ML-r2SCAN+rVV10 gives a bilayer of Hf₂PSe₂ (remark: this method failed a lab check) an energy per unit area required to separate the layers of 0.34 J/m^2.

ML-r2SCAN+rVV10 predicts that a bilayer of Cr₃S₄ (remark: this method failed a lab check) has an energy per unit area required to separate the layers of 0.37 J/m^2.

ML-r2SCAN+rVV10 predicts that bilayer MnF4 (remark: this method failed a lab check) has an energy per unit area required to separate the layers of 0.28 J/m^2.

ML-r2SCAN+rVV10 predicts that a bilayer of ThTe₃ (remark: this method failed a lab check) has an energy per unit area required to separate the layers of 0.29 J/m^2.

ML-r2SCAN+rVV10 gives bilayer ZnGa₂Se₄ (space group 186) (remark: this method failed a lab check) an energy per unit area required to separate the layers of 0.30 J/m^2.

ML-r2SCAN+rVV10 predicts that a bilayer of TcTe₂ (remark: this method failed a lab check) has an energy per unit area required to separate the layers of 0.33 J/m^2.

ML-r2SCAN+rVV10 gives a bilayer of TcO₃F (remark: this method failed a lab check) an energy per unit area required to separate the layers of 0.28 J/m^2.

ML-r2SCAN+rVV10 predicts that bilayer (IO)2SO4 (remark: this method failed a lab check) has an energy per unit area required to separate the layers of 0.27 J/m^2.

ML-r2SCAN+rVV10 predicts that a bilayer of Pd₂SbTe₂ (remark: this method failed a lab check) has an energy per unit area required to separate the layers of 0.59 J/m^2.

ML-r2SCAN+rVV10 gives a bilayer of CrCuP₂S₆ (remark: this method failed a lab check) an energy per unit area required to separate the layers of 0.27 J/m^2.

ML-r2SCAN+rVV10 gives a bilayer of MgIn₂Se₄ (remark: this method failed a lab check) an energy per unit area required to separate the layers of 0.26 J/m^2.

ML-r2SCAN+rVV10 predicts that a bilayer of Sb₂PtS₆ (remark: this method failed a lab check) has an energy per unit area required to separate the layers of 0.30 J/m^2.

ML-r2SCAN+rVV10 predicts that a bilayer of GeTiSe (remark: this method failed a lab check) has an energy per unit area required to separate the layers of 0.46 J/m^2.

ML-r2SCAN+rVV10 predicts that bilayer Zn2Y2S5 (remark: this method failed a lab check) has an energy per unit area required to separate the layers of 0.37 J/m^2.

ML-r2SCAN+rVV10 gives a bilayer of PtOI₂ (remark: this method failed a lab check) an energy per unit area required to separate the layers of 0.29 J/m^2.

ML-r2SCAN+rVV10 predicts that bilayer InGaS3 (remark: this method failed a lab check) has an energy per unit area required to separate the layers of 0.26 J/m^2.

ML-r2SCAN+rVV10 gives a bilayer of Sb₄Te₃S₃ (remark: this method failed a lab check) an energy per unit area required to separate the layers of 0.30 J/m^2.

ML-r2SCAN+rVV10 gives bilayer TiGeTe (remark: this method failed a lab check) an energy per unit area required to separate the layers of 0.46 J/m^2.

ML-r2SCAN+rVV10 gives a bilayer of MgGa₂Se₄ (remark: this method failed a lab check) an energy per unit area required to separate the layers of 0.25 J/m^2.

ML-r2SCAN+rVV10 gives a bilayer of Zr₂SiTe₄ (remark: this method failed a lab check) an energy per unit area required to separate the layers of 0.35 J/m^2.

ML-r2SCAN+rVV10 predicts that a bilayer of NbTe₄I (remark: this method failed a lab check) has an energy per unit area required to separate the layers of 0.28 J/m^2.

ML-r2SCAN+rVV10 predicts that a bilayer of MnFe₂S₂O₆F₆ (remark: this method failed a lab check) has an energy per unit area required to separate the layers of 0.32 J/m^2.

ML-r2SCAN+rVV10 gives a bilayer of ThSe₃ (remark: this method failed a lab check) an energy per unit area required to separate the layers of 0.28 J/m^2.

ML-r2SCAN+rVV10 predicts that a bilayer of MoTe₃ (remark: this method failed a lab check) has an energy per unit area required to separate the layers of 0.36 J/m^2.

ML-r2SCAN+rVV10 predicts that a bilayer of VCoTeO₆ (remark: this method failed a lab check) has an energy per unit area required to separate the layers of 0.51 J/m^2.

ML-r2SCAN+rVV10 predicts that bilayer LiNbCl6 (remark: this method failed a lab check) has an energy per unit area required to separate the layers of 0.21 J/m^2.

ML-r2SCAN+rVV10 predicts that a bilayer of InO(OH) (remark: this method failed a lab check) has an energy per unit area required to separate the layers of 0.69 J/m^2.

ML-r2SCAN+rVV10 predicts that bilayer YCl(OH)₂ (space group 62) (remark: this method failed a lab check) has an energy per unit area required to separate the layers of 0.73 J/m^2.

ML-r2SCAN+rVV10 predicts that bilayer Cr₂Se₅ (space group 15) (remark: this method failed a lab check) has an energy per unit area required to separate the layers of 0.43 J/m^2.

ML-r2SCAN+rVV10 gives a bilayer of CdCl₂O₆ (remark: this method failed a lab check) an energy per unit area required to separate the layers of 0.34 J/m^2.

ML-r2SCAN+rVV10 gives bilayer AuAgCl4 (remark: this method failed a lab check) an energy per unit area required to separate the layers of 0.23 J/m^2.

ML-r2SCAN+rVV10 predicts that bilayer AlTe2 (remark: this method failed a lab check) has an energy per unit area required to separate the layers of 0.28 J/m^2.